ML-PBEsol + spin-orbit coupling predicts that the Sr-Co-Sn compound SrCo2Sn2 (space group I4/mmm, tetragonal) has a resistivity ρ at 300 K of 43.8 micro-ohm cm.

ML-RPBE predicts that the (100) surface of Hf-Ta-Nb compound HfTaNb2 (space group P4/mmm, tetragonal) has a RPBE adsorption energy of N of -2.55 eV.

ML-HSE06 hybrid DFT predicts that amorphous As39Ge9Se52 (remark: a learned potential made the glass) has a predicted electronic band gap ignoring tail states of 2.16 eV.

ML-HSE06 hybrid DFT gives amorphous As67Mg33 oxynitride with 20% N (remark: a learned potential made the glass) a predicted band gap including tail states of 3.68 eV.